# Neural-network predictions for materials that may not exist (not first-principles results)

compound  symmetry  method  effective mass of a hole (m*$_h$) [m0]
Ta4Ga3IrSe16  Cm  ML-r2SCAN+rVV10  1.65